A fitted model's guesses for known or invented materials (not first-principles results).

GaTi on an a-HfO₂ substrate by ML-r2SCAN (remark: a learned potential made the glass) → unrelaxed interfacial separation energy per unit area 2.26 J/m2
palladium(111)/Ta-terminated ε-TaN-type tantalum nitride (0001) interface by ML-r²SCAN+rVV10 (remark: this method failed a lab check) → W_sep 5.85 J/m2
calcium fluoride (111) [Fm3̄m]/germanium(110) [Fd3̄m] junction by ML-r²SCAN+rVV10 with HSE06 band edges → valence band step from Ge to CaF₂ -5.93 eV
Hf7SiO16 (P-4m2) by ML-r2SCAN (remark: without LO-TO splitting) → highest phonon wavenumber at q = 0 (without LO–TO splitting) 830 1/cm